A fitted model's guesses for real and hypothetical materials

Task: estimate the ML-r²SCAN result for Sc₂PtSi in P2₁/m.
Answer: reflectance (650 nm) 55.8 %

Q: What does ML-r²SCAN give for MnCuBa2 in Fm-3m?
A: The reflectance (650 nm) is 45.4 %.

Q: What does ML-r²SCAN give for Nb₃Rh₃Pd₂ in Pmmm?
A: The reflectance (650 nm) is 66.3 %.

Task: estimate the ML-r²SCAN result for Ti₂Nb₃Cu₃Ni₃ in I4̄.
Answer: reflectance (650 nm) 56.2 %

Q: What does ML-r²SCAN give for CaCo₂Ge in R3̄m?
A: The reflectance (650 nm) is 49.1 %.

Q: What does ML-r²SCAN give for Nb₅MnCo₄ in P4/mmm?
A: The reflectance (650 nm) is 54.4 %.

Task: estimate the ML-r²SCAN result for La₃Ni₄P₄ in Immm.
Answer: reflectance (650 nm) 45.1 %

Q: What does ML-r²SCAN give for Y₃MgAu₄ in R3̄m?
A: The reflectance (650 nm) is 65.5 %.

Q: What does ML-r²SCAN give for AgTi2S4 in R-3m?
A: The reflectance (650 nm) is 35.8 %.

Q: What does ML-r²SCAN give for Sr₃Bi₂O₇ in I4/mmm?
A: The reflectance (650 nm) is 5.3 %.

Task: estimate the ML-r²SCAN result for CaDySc₂Cu₂Pt₄ in I4̄m2.
Answer: reflectance (650 nm) 53.3 %

Q: What does ML-r²SCAN+rVV10 give for CuSn₆Se₃S₂ in C2/m?
A: The reflectance (650 nm) is 56.0 %.

Q: What does ML-r²SCAN give for Mg2AuAl3 in R-3m?
A: The reflectance (650 nm) is 75.0 %.

Task: estimate the ML-r²SCAN result for VFeIrGe in F-43m.
Answer: reflectance (650 nm) 55.3 %

Task: estimate the ML-r²SCAN result for La₂RhPd₃Ge₄ in P4̄m2.
Answer: reflectance (650 nm) 54.6 %

Q: What does ML-r²SCAN+rVV10 give for La₅As₄Si in Immm?
A: The reflectance (650 nm) is 31.3 %.

Task: estimate the ML-r²SCAN result for TiNiGeP in P4/nmm.
Answer: reflectance (650 nm) 54.1 %

Q: What does ML-r²SCAN give for Y₂CoPdAl₄ in Amm2?
A: The reflectance (650 nm) is 54.1 %.

Q: What does ML-r²SCAN give for Ba₂GaRh₄Sn₃ in P4̄m2?
A: The reflectance (650 nm) is 56.3 %.

Q: What does ML-r²SCAN give for AgInGa₁₁ in C2/m?
A: The reflectance (650 nm) is 86.2 %.

Q: What does ML-r²SCAN give for LaPd₂Cu₄ in I4/mmm?
A: The reflectance (650 nm) is 57.9 %.

Task: estimate the ML-r²SCAN result for HfMgIn₂ in P4/mmm.
Answer: reflectance (650 nm) 54.9 %

Q: What does ML-r²SCAN give for GdAu3Ga2 in Cmcm?
A: The reflectance (650 nm) is 59.7 %.

Task: estimate the ML-r²SCAN result for Pt2TiGa in Pmmn.
Answer: reflectance (650 nm) 53.5 %

Task: estimate the ML-r²SCAN+rVV10 result for GaAuBi in P6₃/mmc.
Answer: reflectance (650 nm) 76.3 %

Task: estimate the ML-r²SCAN result for Y₃Pt₂BaZn₃ in P6̄2m.
Answer: reflectance (650 nm) 60.5 %

Q: What does ML-r²SCAN give for Cu₅F₆ in Fmmm?
A: The reflectance (650 nm) is 8.7 %.

Task: estimate the ML-r²SCAN result for SrCuZnAu₂ in I4̄m2.
Answer: reflectance (650 nm) 67.5 %

Task: estimate the ML-r²SCAN result for Ca2Ni4Ga3Ge in P-4m2.
Answer: reflectance (650 nm) 67.4 %

Q: What does ML-r²SCAN give for SrAl3Ga2Pt3 in C2/c?
A: The reflectance (650 nm) is 63.7 %.

Q: What does ML-r²SCAN give for Mn₃Al₃Zn₆CuSi₃Pd₄ in P4/mmm?
A: The reflectance (650 nm) is 56.4 %.

Task: estimate the ML-r²SCAN result for C15 NdPt₂.
Answer: reflectance (650 nm) 58.7 %